Machine-learning estimates, not calculations

[ML-predicted r2SCAN+rVV10] AlN (11-20) (P6_3mc) on Cs2SnCl6 (100) (Fm-3m): work of separation = 0.3 J/m²
[ML-predicted r2SCAN+rVV10] P63/mcm Zr5Al3C(10-10) on P63/mmc Hf(0001): work of separation = 3.5 J/m²
[ML-predicted r2SCAN+rVV10] ErMg (111) (Pm-3m) on Na2O (111) (Fm-3m) (remark: this method failed a lab check: work of separation): work of separation = 1 J/m²
[ML-predicted r2SCAN+rVV10] ZrS (001) (P4/nmm) on CrB4 (100) (Pnnm): work of separation = 2.8 J/m²